formula & method & remark & electron barrier [eV] \\
\hline
P6422 TaSi2(0001) on Fd-3m Ge(100) & ML-r²SCAN+rVV10 with HSE06 band edges & this method failed a lab check & 0.68 \\